Rb2MnF4 (I4/mmm); ML-r²SCAN+U+rVV10; highest longitudinal phonon frequency at gamma: 450 cm-1